# A fitted model's guesses for known or invented materials (not first-principles results)

Task: estimate the ML model of a dielectric-dependent hybrid with spin–orbit coupling result for the NaTaO3/PbTi0.5Sn0.5O3 interface grown on K0.5Ag0.5NbO3(001) (remark: this method failed a lab check).
Answer: E_c(PbSn0.5Ti0.5O3) - E_c(NaTaO3) 0.03 eV

Task: estimate the ML model of a dielectric-dependent hybrid with spin–orbit coupling result for β-AlScO3/β-Al1.25Ga0.75O3 on β-Al0.25Ga1.75O3(−201) (remark: this method failed a lab check).
Answer: E_c(β-Al1.25Ga0.75O3) - E_c(β-AlScO3) -0.56 eV